Machine-learning estimates, not calculations

estimated HSE06 gives a complex of aluminum replacing a hafnium atom and phosphorus in place of one oxygen atom in monoclinic HfO2 an association energy for Al_Hf(-1) + P_O(+5) → Al_Hf–P_O(+4) of 3.69 eV.
ML-HSE06 gives Ta at a site normally held by Al with Ge occupying one Al site as its nearest neighbour in wurtzite AlN a binding energy (positive if they attract) (Fermi level at the conduction band's bottom) of 1.02 eV.
ML-HSE06 predicts that a complex of substitutional Se on the C site and the S-on-C substitution at nearest-neighbour separation in 4H-SiC [P63mc] has a defect-pair binding energy for S_C(+2) + Se_C(+2) → S_C–Se_C(+4) of -1.77 eV.
surrogate HSE06 gives Ti on Cd's site next to interstitial N in zinc-blende CdTe [F-43m] a binding energy for E_F pinned at mid-gap of 1.23 eV.
estimated HSE06 gives Br substituting for O and a single Li interstitial side by side in alpha-quartz SiO2 [P3221] a complex binding energy, Br_O(-1) + Li_i(-1) → Br_O–Li_i(-2) of 0.27 eV.
ML-predicted HSE06 predicts that a Be_In substitution next to a Ga vacancy in crystalline InGaZnO4, with Ga and Zn ordered in rows has a binding energy (positive if they attract) (Fermi level at the conduction band's bottom) of -0.81 eV.
surrogate HSE06 gives the S_C substitutional defect directly beside one Cu atom in an interstitial position in diamond a complex binding energy with E_F at mid-gap of 1.49 eV.
ML-HSE06 gives one La atom in place of a host Zn atom adjacent to one Co atom in an interstitial position in wurtzite ZnO a binding energy in the neutral charge state of -0.5 eV.